{"compound": "amorphous Cr69Sr16Ti15 oxide", "method": "ML-r²SCAN", "remark": "a learned potential made the glass", "energy of formation per atom [eV atom⁻¹]": -2.27}
{"compound": "amorphous 63SiO₂-15.2Ta₂O₅-15.8TiO₂-6.1Al₂O₃ (mol%)", "method": "ML-r²SCAN", "remark": "a learned potential made the glass", "energy of formation per atom [eV atom⁻¹]": -2.96}
{"compound": "a-Ge₁₆Si₄Te₆₉Se₁₁", "method": "ML-r2SCAN+D3", "remark": "a learned potential made the glass", "energy of formation per atom [eV atom⁻¹]": 0.04}
{"compound": "a-Si₀.₆₆Ga₀.₃₄O₁.₀₅₂N₀.₅₁₈", "method": "ML-r²SCAN", "remark": "a learned potential made the glass", "energy of formation per atom [eV atom⁻¹]": -2.07}
{"compound": "amorphous Ge12Sb8Se80", "method": "ML-r2SCAN+D3", "remark": "a learned potential made the glass", "energy of formation per atom [eV atom⁻¹]": -0.06}
{"compound": "amorphous Al52Si42Sc6 oxynitride with 22% N", "method": "ML-r²SCAN", "remark": "a learned potential made the glass", "energy of formation per atom [eV atom⁻¹]": -2.60}
{"compound": "amorphous 60.4CaO-29.7SiO₂-9.9Ta₂O₅ (mol%)", "method": "ML-r²SCAN", "remark": "a learned potential made the glass", "energy of formation per atom [eV atom⁻¹]": -3.19}
{"compound": "amorphous 59SiO₂-41SrO (mol%)", "method": "ML-r²SCAN", "remark": "a learned potential made the glass", "energy of formation per atom [eV atom⁻¹]": -3.11}
{"compound": "amorphous 62Ga₂O₃-38Sc₂O₃ (mol%)", "method": "ML-r²SCAN", "remark": "a learned potential made the glass", "energy of formation per atom [eV atom⁻¹]": -2.73}
{"compound": "amorphous S55Nd45 oxynitride with 23% N", "method": "ML-r²SCAN", "remark": "a learned potential made the glass", "energy of formation per atom [eV atom⁻¹]": -2.45}
{"compound": "amorphous 43.9Al₂O₃-38.8MgO-17.3SiO₂ (mol%)", "method": "ML-r²SCAN", "remark": "a learned potential made the glass", "energy of formation per atom [eV atom⁻¹]": -3.04}
{"compound": "a-Ga₇Si₇S₇₈Te₈", "method": "ML-r2SCAN+D3", "remark": "a learned potential made the glass", "energy of formation per atom [eV atom⁻¹]": -0.16}